Rough figures, taken from calculations and perturbed at random

We ran approximate HSE on a strontium–scandium defect pair (Sr_Hf–Sc_Hf) in monoclinic hafnium(IV) oxide (remark: the host may rearrange around Sc_Hf–Sr_Hf(0); the host may rearrange around Sc_Hf(+1); the host may rearrange around Sr_Hf(+2)) and found that its binding energy (positive if they attract) (Fermi level at the host's own trapped hole's level) is 0.37 eV.
When a germanium–germanium defect pair (Ge_Zr–Ge_Zr) in monoclinic zirconium(IV) oxide (P2₁/c) is calculated with approximate HSE, the transition level above valence band (-2/-4) is 4.1 eV.
When a nitrogen–nitrogen defect pair (Nᵢ–Nᵢ) in 4H-carborundum is calculated with approximate HSE (remark: N_i can rearrange into a lower defect), the binding energy (positive if they attract) (between neutral defects) is 2.88 eV.